ML estimates for possibly hypothetical materials.

At the ML-r2SCAN with hybrid band edges level, amorphous La0.8Ti0.2O1.6 on Ge (remark: a learned potential made the glass; this method failed a lab check) shows an electron barrier of 2.80 eV.